Within an ML model of the study of adsorption in HSE06+D4 (starting from r2SCAN's structures), the (131) face of Ni<sub>3</sub>ScPt<sub>2</sub> (Cmmm, #65) is found to have an adsorption energy of H by HSE06+D4 of -0.95 eV.
Within ML-r2SCAN, amorphous Sb65Ti35 oxide (remark: a learned potential made the glass) is found to have an estimated gap with tail states of 2.66 eV.